Surrogate-model predictions

{"formula": "Fm-3m KF(100)/Pnma SrV2O6(001)", "xc": "ML-r²SCAN+rVV10", "ideal work of separation [J m-2]": 0.34}